At the ML-r2SCAN+rVV10 with HSE06 band edges level, the Sb_Sn defect in SnTiF6 (P2/c) (remark: further charges may be stable) shows an ε(+1/0) − Ev of 2.81 eV.
According to ML-HSE06, the Ta_Ca defect in NbTaCa4O9 (Pca2_1) (remark: further charges may be stable) has an ε(+1/0) − Ev of 4.42 eV.
According to ML-r2SCAN+rVV10 with HSE06 band edges, Sr on Ag's site in AgGa2AsSe2 (I-4m2) (remark: further charges may be stable) has an ε(+1/0) − Ev of 0.90 eV.
At the ML-r2SCAN+rVV10 with HSE06 band edges level, F on Se's site in K2GeSe3 (P-1) (remark: further charges may be stable) shows an ε(+1/0) − Ev of 1.42 eV.
According to ML-DD-RSH-CAM, interstitial Ag in YAgSe2 (P212121) (remark: further charges may be stable) has an ε(+1/0) − Ev of 2.28 eV.
According to ML-r2SCAN+rVV10 with HSE06 band edges, the Bi_Sr defect in InBiSr2Se5 (Cmc2_1) (remark: further charges may be stable) has an ε(+1/0) − Ev of 1.73 eV.
At the ML-HSE06 level, C on O's site in Mg3ZnO4 (Pmmm) (remark: further charges may be stable) shows an ε(+1/0) − Ev of 1.81 eV.
According to ML-DD-RSH-CAM, the v_F defect in NbLa2BaN4F (I4/mcm) (remark: further charges may be stable) has an ε(+1/0) − Ev of 2.06 eV.
At the ML-HSE06 level, the N_O defect in corundum-type Nb2Mg4O9 (remark: further charges may be stable) shows an ε(+1/0) − Ev of 1.58 eV.
According to ML-HSE06, Cl on Se's site in WTeSe (P-3m1) (remark: further charges may be stable) has an ε(+1/0) − Ev of 0.88 eV.
According to ML-r2SCAN with HSE06 band edges, the v_O defect in Al2Bi4O9 (Amm2) (remark: further charges may be stable) has an ε(+1/0) − Ev of 2.72 eV.
According to ML-r2SCAN with HSE06 band edges, the Sr_Ag defect in wurtz-kesterite ZnAg2SiS4 (remark: further charges may be stable) has an ε(+1/0) − Ev of 2.90 eV.
At the ML-r2SCAN with HSE06 band edges level, the C_O defect in Bi3LuO6 (R-3) (remark: further charges may be stable) shows an ε(+1/0) − Ev of 1.99 eV.
At the ML-r2SCAN with HSE06 band edges level, the Pm_Hg defect in Hg3Ta2Se8 (Pbam) (remark: further charges may be stable; 4f levels left out) shows an ε(+1/0) − Ev of 1.17 eV.
According to ML-DD-RSH-CAM, S on O's site in Lu2SiO5 (C2/c) (remark: further charges may be stable) has an ε(+1/0) − Ev of 2.54 eV.
At the ML-HSE06 level, S on N's site in In3AlN4 (Cm) (remark: further charges may be stable) shows an ε(+1/0) − Ev of 1.38 eV.
According to ML-r2SCAN with HSE06 band edges, a vanadium substitutional on Ga in zinc gallate (Fd-3m) (remark: further charges may be stable) has an ε(+1/0) − Ev of 2.76 eV.
According to ML-r2SCAN with HSE06 band edges, Mn on V's site in Sr2BiV3O11 (P-1) (remark: further charges may be stable) has an ε(+1/0) − Ev of 1.49 eV.
At the ML-HSE06 level, the Cl_O defect in ULi4O5 (I4/m) (remark: further charges may be stable) shows an ε(+1/0) − Ev of 2.42 eV.
According to ML-r2SCAN with HSE06 band edges, the Ba_Cu defect in Cu2SrBaS3 (C2/c) (remark: further charges may be stable) has an ε(+1/0) − Ev of 2.15 eV.
At the ML-HSE06 level, the Ra_i defect in Ra2SiS4 (Pnma) (remark: further charges may be stable) shows an ε(+1/0) − Ev of 3.31 eV.
At the ML-HSE06 level, the Nb_Hf defect in Zr3HfO8 (P1) (remark: further charges may be stable) shows an ε(+1/0) − Ev of 3.68 eV.
At the ML-HSE06 level, Si on Zn's site in BaZn2O3 (Immm) (remark: further charges may be stable) shows an ε(+1/0) − Ev of 3.14 eV.
At the ML-r2SCAN with HSE06 band edges level, the Cl_O defect in Li2Mg2Se3O12 (Pbcn) (remark: further charges may be stable) shows an ε(+1/0) − Ev of 2.80 eV.
According to ML-HSE06, Ag vacancy in Cs3Ag3As2 (R-3m) (remark: further charges may be stable) has an ε(+1/0) − Ev of 0.54 eV.
According to ML-r2SCAN with HSE06 band edges, interstitial Cu in ZnGaON (Pca21) (remark: further charges may be stable) has an ε(+1/0) − Ev of 2.64 eV.
At the ML-DD-RSH-CAM level, Ca vacancy in CaGa2SiN4 (I-42m) (remark: further charges may be stable) shows an ε(+1/0) − Ev of 1.07 eV.
At the ML-r2SCAN with HSE06 band edges level, the v_O defect in Ruddlesden–Popper TiSmNaO4 (P4/nmm) (remark: further charges may be stable; 4f levels left out) shows an ε(+1/0) − Ev of 3.85 eV.
According to ML-HSE06, Pm on Ca's site in CaYCuTeSe2 (Cmcm) (remark: further charges may be stable; 4f levels left out) has an ε(+1/0) − Ev of 1.37 eV.
According to ML-r2SCAN with HSE06 band edges, the Cu_Mg defect in MgCs2H4 (I4/mmm) (remark: further charges may be stable) has an ε(+1/0) − Ev of 2.19 eV.
At the ML-r2SCAN with HSE06 band edges level, the Al_Dy defect in double perovskite NbDySr2O6 (remark: further charges may be stable; 4f levels left out) shows an ε(+1/0) − Ev of 1.09 eV.
At the ML-r2SCAN with HSE06 band edges level, the Ga_Be defect in BeSiAsP (Cc) (remark: further charges may be stable) shows an ε(+1/0) − Ev of 1.65 eV.